Crystal & Symmetry & Method & Result \\
\hline
CaRh2IrGa4 & R-3m & ML-r2SCAN & Young's modulus 135 GPa \\
Ti$_2$AlC (0001)/rhombohedral gallium oxide (0001) stack & - & ML-r2SCAN+rVV10 & interface dipole 1.35 eV \\
Sr5B4TeO14 & P4/mnc & ML-r2SCAN & elastic constant (C33) 150 GPa \\
La5V2O12 & C2/m & ML-r2SCAN & lead of parallel spins over the best other order -3 meV per magnetic atom \\